| Crystal | Space group | Method | Remark | Result |
|---|---|---|---|---|
| non-crystalline Si-B-O-N (cation ratio Si:B = 79:21, N/(N+O) = 0.23) | - | ML-r²SCAN+rVV10 | a learned potential made the glass | formation energy per atom -2.37 eV per atom |
| MgCa₂Si₂O₇ | #14 | ML-r²SCAN | - | electron effective mass m* 0.49 m₀ |